Estimates for ideal, clean interfaces

Task: estimate the ML-predicted r²SCAN+rVV10 result for a cubic LaS(100)/tetragonal AgAlSe2(101) junction (remark: this method failed a lab check: work of separation).
Answer: work of separation 1.03 J/m²

Task: estimate the ML-predicted r²SCAN+rVV10 result for a hexagonal Tc(0001)/monoclinic Nb2Se(001) junction.
Answer: work of separation 2.42 J/m²

Task: estimate the ML-predicted r²SCAN+rVV10 result for Pm-3m ScRh3(110) on R-3m SnSb2Te4(0001) (remark: this method failed a lab check: work of separation).
Answer: work of separation 2.62 J/m²

Q: What does ML-predicted r²SCAN+rVV10 give for a film of Ru(0001) on HfSi(111) (remark: this method has passed no lab check, and failed one on pairs that react)?
A: The work of separation is 4.32 J/m².

Task: estimate the ML-predicted r²SCAN+rVV10 result for a L12 VIr3(100)/α-CdP2(100) junction (remark: this method failed a lab check: work of separation).
Answer: work of separation 2.99 J/m²

Task: estimate the ML-predicted r²SCAN+rVV10 result for Cmcm YGe3(001) on Fm-3m Mg2Ge(111) (remark: this method failed a lab check: work of separation).
Answer: work of separation 1.11 J/m²

Task: estimate the ML-predicted r²SCAN+rVV10 result for C2/m Hf2Te(001) on I-42d AgAlTe2(110) (remark: this method failed a lab check: work of separation).
Answer: work of separation 0.65 J/m²

Q: What does ML-predicted r²SCAN+rVV10 give for P63/mmc WS2(0001) on Fm-3m ZrO2(111)?
A: The work of separation is 0.34 J/m².